Similarly, the ML-estimated static relative permittivity of lead tin titanium oxide (PbSn0.11Ti0.89O3) is 39.4.

Similarly, the ML-estimated band gap of RbSiAu3O7 (Pna21) is 2.1 eV.

Similarly, the ML-estimated total thermal conductivity of Zr1.12Ir0.98Sb0.675As0.225 is 4.6 W m⁻¹ K⁻¹.

Similarly, the ML-estimated ΔH_f of Cl3 N1 is 0.19 eV/atom.

Similarly, the ML-estimated band gap of Pr2Mg0.9Co0.1IrO6 is 0.03 eV.

Similarly, the ML-estimated band gap of EuAlS2O (P4/nmm) is 1.7 eV.

Similarly, the ML-estimated total thermal conductivity of Ba2Na3Bi3Se7O13 is 3.9 W m⁻¹ K⁻¹.

Similarly, the ML-estimated Young modulus of Cr2 O8 Sb1 Ta1 is 248 GPa.

Similarly, the ML-estimated band gap of FeP4C3.92Cr0.08O10 is 2.9 eV.

Similarly, the ML-estimated ΔH_f of tantalum nitride (Ta3N8) [P63/m] is -0.52 eV/atom.

Similarly, the ML-estimated ΔH_f of I3 K1 Li2 O9 [P21/c] is -1.09 eV/atom.

Similarly, the ML-estimated band gap of aluminum tungsten oxide (Al2WO6) is 3.8 eV.

Similarly, the ML-estimated band gap of lithium strontium manganese carbide (Li3SrMnC3) is 0.9 eV.

Similarly, the ML-estimated band gap of Sb2.14As0.86S2 is 0.9 eV.

Similarly, the ML-estimated ΔH_f of Br1 N2 O6 Y1 is -1.09 eV/atom.

Similarly, the ML-estimated band gap of Cu2Sb3Ga4P3Se11 is 1.8 eV.